Machine-learning estimates, not calculations

4H-SiC (P6_3mc), Cu_C-Li_i associate by surrogate HSE => association energy (E_F at the VBM, isolated defects minus complex) 0.31 eV
HfZrO4 (Pc), As_O-La_Zr associate, ordered arrangement of the alloy atoms by ML-HSE => association energy ((As_O–La_Zr)^{2-} formed from As_O^{1-} + La_Zr^{1-}, isolated defects minus complex) -0.07 eV
wurtzite GaN (P6_3mc), C_N-Na_Ga associate by estimated HSE => association energy ((C_N–Na_Ga)^{3-} formed from C_N^{1-} + Na_Ga^{2-}, isolated defects minus complex) -1.82 eV
monoclinic HfO2, Cu_i-Cu_i associate by estimated HSE => association energy (neutral defects, isolated defects minus complex) 1.31 eV
2H-WS2 (P63/mmc), Nb on W's site next to interstitial Be by ML-estimated HSE => association energy ((Nb_W–Be_i)^{0} formed from Nb_W^{1-} + Be_i^{1+}, isolated defects minus complex) 0.48 eV
MgO (Fm-3m), In on Mg's site next to a vacancy of O by ML-HSE (remark: shallow levels aren't counted) => acceptor ionization energy (0/1-) 6.32 eV
Si-I, Zn_Si-Fe_i associate by ML-HSE => association energy ((Zn_Si–Fe_i)^{0} formed from Zn_Si^{1-} + Fe_i^{1+}, isolated defects minus complex) 1.3 eV
wurtzite AlN (P63mc), Ca on Al's site next to P on Al's site by ML-estimated HSE => association energy (neutral defects, isolated defects minus complex) 3.55 eV
monoclinic ZrO2 (P21/c), S on O's site next to W on Zr's site by ML-predicted HSE => association energy ((S_O–W_Zr)^{8+} formed from S_O^{6+} + W_Zr^{2+}, isolated defects minus complex) -1.89 eV
beta-Ga2O3 (C2/m), Hf_Ga-Te_O associate by surrogate HSE => association energy (neutral defects, isolated defects minus complex) -0.25 eV
zincblende SiGe, Co_Si-Sb_Si associate, ordered arrangement of the alloy atoms by ML-HSE (remark: shallow levels aren't counted) => (1+/0) thermodynamic transition level above the valence band edge 0.19 eV
HfSiO4 (I41/amd), Au migration by the interstitial mechanism, zircon-type, charge +3 by ML-predicted r²SCAN => migration barrier 0.9 eV
zincblende InP (F-43m), Cr interstitial migration, charge state 0 by ML-estimated r²SCAN => migration barrier 0.76 eV
Ge (Fd-3m), P migration by the vacancy mechanism, diamond-cubic, on Ge's site, paired with a vacancy of Ge, charge -1 by surrogate r²SCAN => migration barrier 1.44 eV
alpha-quartz SiO2, Hf_Si-S_O associate by estimated HSE => association energy ((Hf_Si–S_O)^{1+} formed from Hf_Si^{0} + S_O^{1+}, isolated defects minus complex) 0.68 eV
zincblende ZnSe (F-43m), W_Zn-Fe_i associate by ML-predicted HSE => association energy (E_F at the CBM, isolated defects minus complex) 0.55 eV
A-type La2O3, Mg_La-Sr_La associate by ML-estimated HSE => association energy ((Mg_La–Sr_La)^{2-} formed from Mg_La^{1-} + Sr_La^{1-}, isolated defects minus complex) 0.03 eV
zinc-blende GaAs (F-43m), interstitial Cr next to interstitial F by ML-estimated HSE (remark: shallow levels aren't counted) => acceptor ionization energy (0/1-) 1.3 eV
ordered zincblende InGaAs2 (P-4m2), Co interstitial migration, charge state +2 by ML-predicted r²SCAN => migration barrier 0.43 eV
C (Fd-3m), B_C-H_i associate by ML-HSE => association energy ((B_C–H_i)^{2-} formed from B_C^{1-} + H_i^{1-}, isolated defects minus complex) -1.33 eV
zincblende AlAs, Re_Al-Cu_i associate by estimated HSE => association energy ((Re_Al–Cu_i)^{2+} formed from Re_Al^{1+} + Cu_i^{1+}, isolated defects minus complex) -0.05 eV
α-Al2O3 (R-3c), O on Al's site next to Zn on Al's site by surrogate HSE => association energy ((O_Al–Zn_Al)^{6-} formed from O_Al^{4-} + Zn_Al^{1-} + e⁻, isolated defects minus complex) -0.41 eV
2H-WSe2, Hf_W-Re_W associate by ML-HSE => association energy (E_F at the VBM, isolated defects minus complex) 0.33 eV
alpha-quartz GeO2 (P3121), Sn on Ge's site next to interstitial vanadium (V, which isn't a vacancy) by ML-estimated HSE => association energy (E_F at the CBM, isolated defects minus complex) 1 eV